Machine-learning estimates, not calculations

With surrogate r2SCAN+rVV10, we obtain for I4/mmm OsAl2(110) on R-3 Ba2BiSbO6(01-12) an interfacial work of separation of 1.12 J/m².
With surrogate r2SCAN+rVV10, we obtain for P63/mmc Lu(0001) on P63/mmc Mo2GaC(10-12) an interfacial work of separation of 3.78 J/m².
With surrogate r2SCAN+rVV10, we obtain for R-3m PtCoO2(0001) on F-43m GaAs(110) (remark: this method failed a lab check: work of separation) an interfacial work of separation of 3.56 J/m².
Calculations on Te2SO7 (010) covered by Na3OCl (100) with surrogate r2SCAN+rVV10 yield an interfacial work of separation of 0.6 J/m².
Calculations on I-42d CuGaSe2(101) on P-4m2 AlGaAs2(100) [zincblende (110)] with surrogate r2SCAN+rVV10 yield an interfacial work of separation of 0.74 J/m².
Calculations on Pb (111) covered by NdMg2 (110) with surrogate r2SCAN+rVV10 yield an interfacial work of separation of 1.53 J/m².
Calculations on NdNbO4 (010) covered by K3AuO (110) with surrogate r2SCAN+rVV10 yield an interfacial work of separation of 0.59 J/m².
With surrogate r2SCAN+rVV10, we obtain for TlAgTe (001) covered by BP (110) an interfacial work of separation of 0.84 J/m².